Predictions of a model fitted to DFT for possibly hypothetical materials

Calculations on Sr3Ba3As4P2 in P-62m, #189 with ML-r2SCAN+rVV10 and r2SCAN yield an E_bind of the hole polaron of 30 meV.

With ML-DFT (r2SCAN), we obtain for Ag2SrS2 in P-3m1, #164 an E_bind of the hole polaron of 51 meV.

With ML-DFT (r2SCAN), we obtain for In2CdSeS3 in P1, #1 an E_bind of the hole polaron of 39 meV.

With ML-r2SCAN+rVV10 and r2SCAN, we obtain for HfY2SeS4 in C2, #5 an E_bind of the hole polaron of 51 meV.

Calculations on ScBO3 (scandium borate) in P63/mmc, #194 with ML-DFT (r2SCAN) yield an E_bind of the hole polaron of 283 meV.

Calculations on ordered Sr3As0.5P1.5 in R3, #146 with ML-r2SCAN+rVV10 and r2SCAN yield an E_bind of the hole polaron of 75 meV.

Calculations on PtAu2MoO6 in P2/c with ML-DFT (r2SCAN) yield an E_bind of the hole polaron of 28 meV.

With ML-r2SCAN+rVV10 and r2SCAN, we obtain for Hg2NaK3Se3O12 in P21/c, #14 an E_bind of the hole polaron of 260 meV.

With ML-DFT (r2SCAN), we obtain for ordered Sc0.8Al0.1In0.1N in P1, #1 an E_bind of the hole polaron of 86 meV.

With ML-DFT (r2SCAN), we obtain for Y4O4Se3 in Amm2, #38 an E_bind of the hole polaron of 66 meV.

With ML-r2SCAN+rVV10 and r2SCAN, we obtain for In5CuSe4S4 in P-42m, #111 an E_bind of the hole polaron of 40 meV.

Calculations on ZrSi2N4 in P21/c, #14 with ML-r2SCAN+rVV10 and r2SCAN yield an E_bind of the hole polaron of 160 meV.

With ML-DFT (r2SCAN), we obtain for NaCdPO4 in Cmcm an E_bind of the hole polaron of 283 meV.

Calculations on KYBi2O5 in Cmm2 with ML-DFT (r2SCAN) yield an E_bind of the hole polaron of 190 meV.

With ML-DFT (r2SCAN), we obtain for Y3HoO6 in Ia-3, #206 an E_bind of the hole polaron of 346 meV.

Calculations on FeInAg2Te4 in I-4, #82 with ML-r2SCAN+rVV10 and r2SCAN yield an E_bind of the hole polaron of 5.0 meV.